Machine-learning estimates, not calculations

Formula, Space group, Case, Theory, Result
InGaZnO4, P2/m, "K–O defect pair (K_i–O_i), ordered arrangement of the alloy atoms", ML-estimated HSE06, binding energy of the complex for (K_i–O_i)^{••} formed from K_i^{•} + O_i^{•} (> 0 is attractive) -0.29 eV
m-HfO2, -, Li–Li defect pair (Li_i–Li_i), ML-estimated HSE06, binding energy of the complex for (Li_i–Li_i)^{×} formed from Li_i′ + Li_i^{•} (> 0 is attractive) 0.75 eV